Surrogate-model predictions

Crystal; Symmetry; Case; Functional; Binding energy (energy cost of separating the pair) for (Bi_Si–H_i)^{0} from Bi_Si^{+} + H_i^{-} [eV]
4H-CSi; P6_3mc, hexagonal; bismuth–hydrogen complex (Bi_Si–H_i); ML-predicted HSE06; 1.01